Surrogate-model predictions

{"compound": "CdTe", "space_group": "F-43m", "system": "Ge migration by the vacancy mechanism, zinc-blende, on Cd's site, paired with a vacancy of Cd, charge 0", "method": "ML-estimated r2SCAN", "migration barrier [eV]": 1.86}
{"compound": "rock salt tantalum monocarbide", "system": "vacancy-mediated vanadium diffusion on the carbon sublattice", "method": "ML-r2SCAN", "migration barrier [eV]": 3.96}
{"compound": "rock salt magnesia", "system": "vacancy-mediated titanium diffusion on the magnesium sublattice, 1- charge state", "method": "ML-HSE06", "migration barrier [eV]": 2.68}
{"compound": "ZrO2", "space_group": "P42/nmc", "system": "Y migration by the interstitial mechanism, tetragonal, charge +1", "method": "ML-predicted HSE06", "migration barrier [eV]": 1.87}
{"compound": "HfSiO4", "space_group": "I41/amd", "system": "Mo migration by the interstitial mechanism, zircon-type, charge +6", "method": "ML-predicted r2SCAN", "migration barrier [eV]": 1.41}
{"compound": "4H-silicon carbide", "system": "Cl_i diffusion, 3+ charge state", "method": "estimated r2SCAN", "migration barrier [eV]": 2.21}
{"compound": "rutile germanium oxide", "system": "vacancy-mediated indium diffusion on the germanium sublattice, 5- charge state", "method": "ML-predicted HSE06", "migration barrier [eV]": 2.55}
{"compound": "Y2O3", "space_group": "Ia-3", "system": "Na migration by the interstitial mechanism, bixbyite, charge +1", "method": "surrogate HSE06", "migration barrier [eV]": 1.33}
{"compound": "orthorhombic nickel monosilicide", "system": "vacancy-mediated oxygen diffusion on the nickel sublattice", "method": "estimated r2SCAN", "migration barrier [eV]": 2.11}
{"compound": "wurtzite zinc(II) oxide", "system": "H_i diffusion, 1- charge state", "method": "estimated r2SCAN", "migration barrier [eV]": 1.12}
{"compound": "hexagonal lanthanum(III) oxide", "system": "P_i diffusion, 1+ charge state", "method": "ML-predicted r2SCAN", "migration barrier [eV]": 1.33}
{"compound": "orthorhombic disilicon dinitride oxide", "system": "C_i diffusion, neutral charge state", "method": "surrogate r2SCAN", "migration barrier [eV]": 1.23}
{"compound": "β-silicon nitride", "system": "vacancy-mediated tellurium diffusion on the nitrogen sublattice, 2+ charge state", "method": "estimated HSE06", "migration barrier [eV]": 5.03}
{"compound": "diamond-cubic carbon", "system": "vacancy-mediated gold diffusion on the carbon sublattice, 1- charge state", "method": "ML-r2SCAN", "migration barrier [eV]": 9.53}
{"compound": "zinc blende gallium(III) arsenide", "system": "Cu_i diffusion, 2+ charge state", "method": "estimated HSE06", "migration barrier [eV]": 0.41}
{"compound": "CaF2", "space_group": "Fm-3m", "system": "B migration by the interstitial mechanism, fluorite-type, charge +1", "method": "ML-r2SCAN", "migration barrier [eV]": 0.9}
{"compound": "TiO2", "space_group": "P42/mnm", "system": "Cl migration by the vacancy mechanism, rutile, on O's site, paired with a vacancy of O, charge +1", "method": "ML-estimated r2SCAN", "migration barrier [eV]": 2.53}
{"compound": "HfZrO4", "space_group": "Pc", "system": "Sc migration by the interstitial mechanism, ordered ferroelectric, charge +3", "method": "estimated r2SCAN", "migration barrier [eV]": 2.23}
{"compound": "tetragonal strontium titanium oxide", "system": "As_i diffusion, 5+ charge state", "method": "ML-r2SCAN", "migration barrier [eV]": 1.84}
{"compound": "ordered zinc blende In0.5Ga0.5As", "system": "vacancy-mediated fluorine diffusion on the arsenic sublattice, 1+ charge state", "method": "ML-predicted HSE06", "migration barrier [eV]": 2.42}
{"compound": "bixbyite indium sesquioxide", "system": "Co_i diffusion, 1+ charge state", "method": "ML-predicted HSE06", "migration barrier [eV]": 0.89}
{"compound": "bixbyite scandium(III) oxide", "system": "Mn_i diffusion, neutral charge state", "method": "estimated r2SCAN", "migration barrier [eV]": 0.82}
{"compound": "polar orthorhombic hafnium dioxide", "system": "As_i diffusion, 3+ charge state", "method": "estimated r2SCAN", "migration barrier [eV]": 2.13}
{"compound": "zinc blende ZnS", "system": "Ge_i diffusion, 2+ charge state", "method": "surrogate r2SCAN", "migration barrier [eV]": 0.89}